Surrogate-model predictions for known or invented materials (not calculations):

ML-r2SCAN + SOC gives monoclinic VK₃O₃Se (P2₁/m) a conduction spin splitting coefficient α of 0.0000 eV Å.